At the ML-DFT (PBEsol) level, the Ni-Pt-Ga compound NiPt$_{3}$Ga$_{4}$ (P$\bar{3}$m1) shows a bulk elastic modulus of 167 GPa.
At the ML-DFT (r2SCAN) level, Na2RhF6 (P-31m) shows an optical dielectric constant of 2.5.
At the ML model of a dielectric-dependent hybrid + SOC level, the PbSn$_{x}$Ti$_{1-x}$O$_{3}$ (x = 0.5)/strontium stannate interface, pseudomorphic on YAl$_{0.5}$Lu$_{0.5}$O$_{3}$(001) (remark: this method failed a lab check) shows a conduction band offset E$_{c}$(second layer) − E$_{c}$(first layer) of 0.1 eV.
At the ML-HSE06 + SOC level, the In$_{x}$Ga$_{1-x}$Sb (x = 0.625)/In$_{0.25}$Al$_{0.75}$As$_{0.25}$Sb$_{0.75}$ interface, pseudomorphic on GaAs(001) (remark: this method failed a lab check) shows a conduction band offset E$_{c}$(second layer) − E$_{c}$(first layer) of 0.2 eV.
According to ML-RPBE, the (0 1 0) surface of indium tin oxide In$_{2}$SnO$_{2}$ (Cmcm) has a RPBE adsorption energy of H of 0.2 eV.
According to ML-DFT (r2SCAN), a dilute Fe solute in Nb (Im-3m) has a heat of solution ΔH$_{sol}$ from the pure element of 0.4 eV.
According to ML-r²SCAN+rVV10, ytterbium disilicide (11$\bar{2}$0) (P6/mmm) grown on Nb$_{3}$Si$_{2}$(110) (P4/mbm) (remark: this method failed a lab check) has an ideal work of separation of 3.2 J/m².
At the ML-r²SCAN+rVV10 with HSE06 band edges level, Hg vacancy in Mg2HgSe3 (Cc) (in the growth that favours it most) (remark: further charges may be stable) shows a defect formation enthalpy with the Fermi energy at midgap of 2.0 eV.
According to ML-DFT (r2SCAN), Ba9Tl2In4P12O48 (P-1) has a m$_{h}$ of 14 m0.
According to ML-DFT (r2SCAN), the Ga-Tl compound Ga$_{3}$Tl (Pm$\bar{3}$m) has a shear modulus of 6 GPa.
According to ML-r²SCAN+rVV10, palladium monogermanide (011) (Pnma) grown on copper(111) (Fm$\bar{3}$m), fit 3 (remark: this method failed a lab check) has an ideal work of separation of 2.4 J/m².
According to ML-DFT (r2SCAN), Cs$_{2}$TiP$_{4}$O$_{13}$ (P$\bar{1}$) has a shear modulus of 18 GPa.
At the ML-r²SCAN and r²SCAN+rVV10 level, the potassium actinium mercury telluride K$_{2}$Ac$_{2}$HgTe$_{11}$ (Aem2) shows an optical dielectric constant of 11.
At the ML-r²SCAN on a learned potential's paths level, migration of the Ni interstitial in Ni$_{8}$GeSn$_{7}$ (P$\bar{1}$) (path: the easiest) shows a migration energy barrier of 0.9 eV.
At the ML-r²SCAN+U+rVV10 level, AgGe$_{2}$OsCl$_{8}$ (P$\bar{3}$m1) shows a predicted bandgap energy of 0.5 eV.
According to ML-r²SCAN+rVV10, La4As3Te (Pmmm) has a bulk elastic modulus of 69 GPa.